Properties predicted by machine learning for known or invented materials.

[ML-DFT (r2SCAN)] Mn₃FeCoSi₃ (space group #29): rms Fermi velocity = 2.48 ×10⁵ m/s
[ML-DFT (r2SCAN)] AlPd5Ga6 (space group Immm): rms Fermi velocity = 8.0 ×10⁵ m/s
[ML-DFT (r2SCAN)] Zr₂TaZn (space group #123): rms Fermi velocity = 4.15 ×10⁵ m/s
[ML-DFT (r2SCAN)] Sr3Pt2In3 (space group C2/m): rms Fermi velocity = 5.82 ×10⁵ m/s
[ML-DFT (r2SCAN)] Ba₃Ag₄Ge₄ (space group #71): rms Fermi velocity = 4.64 ×10⁵ m/s
[ML-DFT (r2SCAN)] Mg₂Co₆B (space group #123): rms Fermi velocity = 2.98 ×10⁵ m/s
[ML-DFT (r2SCAN)] SrScPt₂Pd (space group #119): rms Fermi velocity = 5.62 ×10⁵ m/s
[ML-DFT (r2SCAN)] Zr₄Rh₂Pd₃ (space group #12): rms Fermi velocity = 3.06 ×10⁵ m/s
[ML-DFT (r2SCAN)] ZnRh₂Ge (space group #14): rms Fermi velocity = 5.12 ×10⁵ m/s
[ML-DFT (r2SCAN)] Ba2Ga3Al5 (space group P-4m2): rms Fermi velocity = 7.17 ×10⁵ m/s
[ML-DFT (r2SCAN)] CoCu (space group Cmcm): rms Fermi velocity = 5.78 ×10⁵ m/s
[ML-r2SCAN+rVV10] Sn4AsTe2O (space group Pmmm): rms Fermi velocity = 7.39 ×10⁵ m/s
[ML-DFT (r2SCAN)] Ti₃La₂Cu (space group #123): rms Fermi velocity = 2.69 ×10⁵ m/s
[ML-DFT (r2SCAN)] ZrTi3C4 (space group F222): rms Fermi velocity = 5.75 ×10⁵ m/s
[ML-DFT (r2SCAN)] ScHf₂O (space group #63): rms Fermi velocity = 3.35 ×10⁵ m/s
[ML-DFT (r2SCAN)] La₇IrNi₄ (space group #8): rms Fermi velocity = 2.79 ×10⁵ m/s
[ML-DFT (r2SCAN)] Ca₂Ir₂Zn (space group #71): rms Fermi velocity = 5.36 ×10⁵ m/s
[ML-DFT (r2SCAN)] Mg7In6 (space group R-3m): rms Fermi velocity = 9.7 ×10⁵ m/s
[ML-DFT (r2SCAN)] GeSr₂Co₂ (space group #127): rms Fermi velocity = 2.38 ×10⁵ m/s
[ML-DFT (r2SCAN)] La2Mg3Cu2Ga (space group Cm): rms Fermi velocity = 3.66 ×10⁵ m/s
[ML-DFT (r2SCAN)] Tl₂IrSe₂O₂ (space group #194): rms Fermi velocity = 4.01 ×10⁵ m/s
[ML-DFT (r2SCAN)] Ba5LaAu4 (space group Pa-3): rms Fermi velocity = 2.67 ×10⁵ m/s
[ML-DFT (r2SCAN)] TiNbRh₂ (space group #123): rms Fermi velocity = 4.74 ×10⁵ m/s
[ML-DFT (r2SCAN)] Mg₂InGa₄ (space group #1): rms Fermi velocity = 7.25 ×10⁵ m/s
[ML-DFT (r2SCAN)] Y₂PdSn (space group #194): rms Fermi velocity = 3.97 ×10⁵ m/s
[ML-DFT (r2SCAN)] CuRh₂Fe₈ (space group #12): rms Fermi velocity = 4.57 ×10⁵ m/s
[ML-DFT (r2SCAN)] ZrMnNi₄Pd₂ (space group #123): rms Fermi velocity = 3.45 ×10⁵ m/s
[ML-DFT (r2SCAN)] Sr₄Mg₃Au (space group #123): rms Fermi velocity = 5.34 ×10⁵ m/s
[ML-r2SCAN+rVV10] Cu₂HfRuS₅ (space group #82): rms Fermi velocity = 2.03 ×10⁵ m/s
[ML-DFT (r2SCAN)] Zr2Fe4OsRh5 (space group P21): rms Fermi velocity = 2.42 ×10⁵ m/s
[ML-DFT (r2SCAN)] Bi₂NiSnS₅ (space group #36): rms Fermi velocity = 2.21 ×10⁵ m/s
[ML-DFT (r2SCAN)] CaMg₉Pd₃ (space group #12): rms Fermi velocity = 6.44 ×10⁵ m/s